Values estimated by a neural network (not simulated directly)

Compound & Functional & Interfacial energy σ [J m-2] \\
\hline
film of Ni$_2$In$_3$ on O-terminated diamond (111) & ML-DFT-r2SCAN & -2.33 \\
film of NiP$_3$ on AlP (001) & ML-DFT-r2SCAN & 0.98 \\
RuO2 on diamond(111) & ML-DFT-r2SCAN & 2.40 \\
film of MgIn on CdS (0001) & ML-DFT-r2SCAN & -0.93 \\
film of VPd$_3$ on ZnTe (001) & ML-DFT-r2SCAN & 0.60 \\
film of Hf$_5$Si$_3$ on ZnSe (001) & ML-DFT-r2SCAN & 0.18 \\
film of HfMo$_2$ on Ge (111) & ML-DFT-r2SCAN & 0.34 \\
film of ZrNi on 4H-SiC (0001) & ML-DFT-r2SCAN & 1.28 \\